Q: What does ML-r2SCAN give for Ag2 Mg2 Y1 (I4/mmm)?
A: The shear modulus is 17.6 GPa.

Task: estimate the ML-r2SCAN result for ZrTi44Al2Sb7Pt7 (Pm-3).
Answer: shear modulus 67 GPa

Task: estimate the ML-r2SCAN result for Cr3 Sb1 (Pm$\bar{3}$n).
Answer: shear modulus 61 GPa

Q: What does ML-r2SCAN give for Al1 Hf5 In2 (I4/mmm)?
A: The shear modulus is 58 GPa.

Task: estimate the ML-r²SCAN+rVV10 result for As2 Ge2 Pt1 Si3 (P$\bar{1}$).
Answer: shear modulus 71 GPa

Q: What does ML-r2SCAN give for Au4 Mg2 Rh1 (I4/mmm)?
A: The shear modulus is 42.3 GPa.

Task: estimate the ML-r²SCAN+rVV10 result for Bi3 Cu1 Ge1 Se7 (P6$_3$).
Answer: shear modulus 18.5 GPa

Task: estimate the ML-r2SCAN result for Bi2 O9 Ti3 (P3c1).
Answer: shear modulus 54 GPa

Task: estimate the ML-r2SCAN result for La6 Sc4 Si15 Zn5 (P$\bar{3}$m1).
Answer: shear modulus 57 GPa

Task: estimate the ML-r2SCAN result for B6 Mg1 Ti1 Zr1 (P6mm).
Answer: shear modulus 197 GPa

Task: estimate the ML-r²SCAN+rVV10 result for Bi1 Br1 F2 In2 O3 (Pbcm).
Answer: shear modulus 31.9 GPa

Q: What does ML-r2SCAN give for Gd2 O5 Ti1 (Cmc2$_1$)?
A: The shear modulus is 52 GPa.